# Machine-learning estimates for real and hypothetical materials

At the ML-r2SCAN+rVV10 level, amorphous HfO2-Al2O3-GeO2 (17 mol% GeO2 and 13.6 mol% Al2O3, balance HfO2) (remark: a learned potential made the glass) shows an E-modulus of 140 GPa.
At the ML-r2SCAN level, amorphous B22Cr13Fe65 (remark: a learned potential made the glass; the modulus is about 15% above a fully relaxed glass's) shows an E-modulus of 174 GPa.
According to ML-r2SCAN, amorphous Al12B52W36 (remark: a learned potential made the glass; the modulus is about 15% above a fully relaxed glass's) has an E-modulus of 261 GPa.
According to ML-r2SCAN+rVV10, amorphous Sb19Se13Te68 (remark: a learned potential made the glass) has an E-modulus of 20.1 GPa.
At the ML-r2SCAN+rVV10 level, amorphous Li47H45O8 at 1.886 g/cm³ (remark: a learned potential made the glass) shows an E-modulus of 62 GPa.
According to ML-r2SCAN+rVV10, amorphous Si0.83P0.1B0.04Y0.03O2.015 (remark: a learned potential made the glass) has an E-modulus of 62 GPa.
According to ML-r2SCAN+rVV10, amorphous Zr0.3Si0.25Hf0.23Y0.22OxNy (N/(N+O) = 0.13) (remark: a learned potential made the glass) has an E-modulus of 122 GPa.
According to ML-r2SCAN, amorphous N75P15W10 (remark: a learned potential made the glass; the modulus is about 15% above a fully relaxed glass's) has an E-modulus of 67 GPa.
At the ML-r2SCAN level, amorphous Ni65Si13W22 (remark: a learned potential made the glass; the modulus is about 15% above a fully relaxed glass's) shows an E-modulus of 162 GPa.
According to ML-r2SCAN+rVV10, amorphous Ta2O5-TiO2-WO3 (31.1 mol% WO3 and 24.2 mol% Ta2O5, balance TiO2) (remark: a learned potential made the glass) has an E-modulus of 74 GPa.
According to ML-r2SCAN+rVV10, amorphous TiO2-SrO (36 mol% SrO, balance TiO2) (remark: a learned potential made the glass) has an E-modulus of 84 GPa.
According to ML-r2SCAN+rVV10, amorphous Ge5Te87Se8 (remark: a learned potential made the glass) has an E-modulus of 18.6 GPa.
According to ML-r2SCAN+rVV10, amorphous HfO2-SrO-Ga2O3 (32.2 mol% SrO and 11.1 mol% Ga2O3, balance HfO2) (remark: a learned potential made the glass) has an E-modulus of 99 GPa.
According to ML-r2SCAN+rVV10, amorphous Sb5Te95 (remark: a learned potential made the glass) has an E-modulus of 19.4 GPa.
At the ML-r2SCAN+rVV10 level, amorphous Nb2O5-TiO2-B2O3 (36.3 mol% Nb2O5 and 11.9 mol% B2O3, balance TiO2) (remark: a learned potential made the glass) shows an E-modulus of 80 GPa.
At the ML-r2SCAN+rVV10 level, amorphous Hf42Sr33Al16Ba9 oxide (remark: a learned potential made the glass) shows an E-modulus of 85 GPa.
According to ML-r2SCAN+rVV10, amorphous Hf76O24 (ρ = 2.819 g/cm³) (remark: a learned potential made the glass) has an E-modulus of 160 GPa.
At the ML-r2SCAN+rVV10 level, amorphous In0.68Sn0.32O1.66 (remark: a learned potential made the glass) shows an E-modulus of 114 GPa.
At the ML-r2SCAN level, amorphous Co79P11Si10 (remark: a learned potential made the glass; the modulus is about 15% above a fully relaxed glass's) shows an E-modulus of 166 GPa.
According to ML-r2SCAN+rVV10, amorphous B0.77Al0.23OxNy (N/(N+O) = 0.49) (remark: a learned potential made the glass) has an E-modulus of 103 GPa.
According to ML-r2SCAN+rVV10, amorphous Al0.79Ge0.11Sr0.1O1.505 (remark: a learned potential made the glass) has an E-modulus of 128 GPa.
At the ML-r2SCAN+rVV10 level, amorphous HfO2-SrO-Ta2O5 (42.6 mol% SrO and 6.4 mol% Ta2O5, balance HfO2) (remark: a learned potential made the glass) shows an E-modulus of 90 GPa.
At the ML-r2SCAN+rVV10 level, amorphous Ge0.1Sb0.1Te0.8 (remark: a learned potential made the glass) shows an E-modulus of 20.0 GPa.
At the ML-r2SCAN level, amorphous Co65Fe23Nb12 (remark: a learned potential made the glass; the modulus is about 15% above a fully relaxed glass's) shows an E-modulus of 159 GPa.
According to ML-r2SCAN+rVV10, amorphous Si0.61Al0.39OxNy (N/(N+O) = 0.61) (remark: a learned potential made the glass) has an E-modulus of 196 GPa.
According to ML-r2SCAN+rVV10, amorphous Sb43Ge25Se32 (remark: a learned potential made the glass) has an E-modulus of 30.8 GPa.
According to ML-r2SCAN+rVV10, amorphous Hf0.59Si0.21Sn0.2O2 (remark: a learned potential made the glass) has an E-modulus of 121 GPa.
According to ML-r2SCAN+rVV10, amorphous Zn0.86Ga0.08In0.06O1.07 (remark: a learned potential made the glass) has an E-modulus of 91 GPa.
At the ML-r2SCAN+rVV10 level, amorphous Ga2Ge5Se93 (remark: a learned potential made the glass) shows an E-modulus of 12.2 GPa.
According to ML-r2SCAN, amorphous Mn21Mo48P31 (remark: a learned potential made the glass; the modulus is about 15% above a fully relaxed glass's) has an E-modulus of 170 GPa.
According to ML-r2SCAN+rVV10, amorphous B2O3-Al2O3-P2O5-SiO2 (26.1 mol% SiO2, 19.1 mol% Al2O3 and 15.7 mol% P2O5, balance B2O3) (remark: a learned potential made the glass) has an E-modulus of 48.3 GPa.
According to ML-r2SCAN+rVV10, amorphous Mg0.87W0.08Ga0.05O1.185 (remark: a learned potential made the glass) has an E-modulus of 119 GPa.